Machine-learning estimates, not calculations

ML-predicted HSE06 gives B on In's site next to P on O's site in bixbyite In2O3 [Ia-3] an association energy (positive means attraction) for E_F at the CBM of 1.21 eV. ML-predicted HSE06 predicts that F_i-Cl_i in wurtzite gallium(III) nitride has an association energy (positive means attraction) for Cl_i^{0} + F_i^{-1} -> (Cl_i–F_i)^{-1} of 0.77 eV. ML-estimated HSE06 gives N_i-Ag_Si in diamond cubic silicon an association energy (positive means attraction) for Ag_Si^{0} + N_i^{+1} -> (Ag_Si–N_i)^{+1} of 1.16 eV. ML-estimated HSE06 gives Cu_i-Be_i in cubic gallium(III) arsenide an association energy (positive means attraction) for Be_i^{+2} + Cu_i^{+1} -> (Be_i–Cu_i)^{+3} of -0.39 eV.